Q: What does ML-r2SCAN+rVV10 give for Mn21Ni3C14N2 [C2221, No. 20]?
A: The bulk modulus is 192 GPa.

Q: What does ML-r2SCAN+rVV10 with HSE06 band edges give for monoclinic Y2MoO6(100) covered by tetragonal HfO2(001)?
A: The valence offset (film less substrate) is -0.99 eV.

Task: estimate the ML-r2SCAN+rVV10 result for KSrBP2O8 [Cc].
Answer: shear modulus 34.4 GPa

Q: What does ML-r2SCAN meta-GGA give for a dilute Pt impurity in palladium (Pd)?
A: The heat of solution from its element is -0.10 eV.